# ML estimates for materials that may not exist (not first-principles results)

- orthorhombic Au3K2(100) slab in Immm: ML-r²SCAN work function 2.76 eV
- monoclinic YO2H2Cl in P21/m: ML-r2SCAN+rVV10 (remark: without LO-TO splitting) highest zone-center phonon 3741 cm-1
- trigonal Al2La6SiSe14 in P3: ML-r2SCAN+rVV10 hole mass 1.19 m_e
- amorphous In24Ga3Se73: ML-r2SCAN+rVV10 (remark: a learned potential made the glass) density 5.09 g/cm³